A fitted model's guesses for materials that may not exist

[ML-r2SCAN meta-GGA] Li2AlF6 [C2/m]: mean electron effective mass = 8.9 m_e
[ML-r2SCAN+rVV10] Rb3Ba2PaTe6 [C2/m]: mean electron effective mass = 22.8 m_e
[ML-r2SCAN meta-GGA] Li6AsS5At [P1]: mean electron effective mass = 0.61 m_e
[ML-r2SCAN meta-GGA] lithium superoxide [R-3]: mean electron effective mass = 7.1 m_e
[ML-r2SCAN+rVV10] Cs2HfP2Cl4F8 [P3m1]: mean electron effective mass = 5.8 m_e
[ML-r2SCAN+rVV10] Rb3Ac2PuTe6 [C2/m]: mean electron effective mass = 24.6 m_e
[ML-r2SCAN+rVV10] Ba2SrGa2As4 [C2/m]: mean electron effective mass = 0.28 m_e
[ML-r2SCAN+rVV10] B6H12Cl2MnN4O2 [P2_1/c]: mean electron effective mass = 9.4 m_e
[ML-r2SCAN+rVV10, without spin-orbit coupling, over all directions] ErScSeS2 [Pnma]: mean electron effective mass = 0.92 m_e
[ML-r2SCAN meta-GGA] rubidium trifluoromethoxide [P2_1/c]: mean electron effective mass = 0.63 m_e
[ML-r2SCAN+rVV10] Cs2Ag2PbCl6 [C2/m]: mean electron effective mass = 0.65 m_e
[ML-r2SCAN+rVV10] SrPb3Se4 [I4/mmm]: mean electron effective mass = 0.175 m_e